Estimates, from a fitted model

# ML-estimated a lattice parameter [Å]; ML-estimated thermal conductivity [W/(m K)]; ML-estimated bulk modulus K [GPa]; ML-estimated volume per atom [Å³]; ML-estimated highest phonon frequency [cm⁻¹]
CeB2Os3 (P6/mmm, no. 191): 5.540 16.2 259 13.4 633
MgCoFe4O8 (F-43m, no. 216): 8.42 6.5 177 10.6 680
Sm2Pb2O7 (Fd-3m, no. 227): 10.86 1.86 165 14.1 650
MgMnSi (P4/nmm): 3.898 4.44 73 16.0 369
Na3Gd2Cl9 (P63/mmc, no. 194): 7.86 1.10 25.4 25 266
Pd0.15Pt0.85Se2 (P-3m1, no. 164): 3.763 4.01 52 20 236
CsSrIrH6 (F-43m, no. 216): 8.66 1.53 30.4 15.1 1976
CuTi0.4Fe1.6S4 (Fd-3m, no. 227): 9.40 2.34 89 17.1 393
KPdF6 (R-3, no. 148): 7.36 1.69 22.8 14.2 557
BaAl2.88In0.12 (P63/mmc, no. 194): 6.185 12.4 46.4 25 319
Li2Eu1.2K0.8Ta3O10 (I4/mmm, no. 139): 3.903 2.22 118 12.5 867
Ge3Al2FeN (Fd-3m, no. 227): 9.17 3.10 119 14.8 548
Cs2SnBr1.1Cl4.9 (Fm-3m, no. 225): 10.49 0.65 10.5 32 306
DyPt3Si (P4/nmm, no. 129): 5.090 10.9 168 17.0 365
Nb2AsB0.4O0.6 (P63/mmc, no. 194): 4.328 10.0 196 14.6 650
Cs4CdCl6 (R-3c, no. 167): 12.60 0.434 14.3 35 222